Surrogate-model predictions

According to ML-predicted HSE06, Be at a Hf site paired with a H interstitial in monoclinic HfO2 has a binding energy for E_F pinned at the host's own trapped hole's level of 0.27 eV.